{"formula": "Cs2TlCrCl6", "sg": "Fm-3m", "xc": "ML-r2SCAN+U+rVV10", "ΔE_f [eV/atom]": -1.77}
{"formula": "Y5C3Si", "sg": "P63/mmc", "xc": "ML-r2SCAN", "ΔE_f [eV/atom]": -0.44}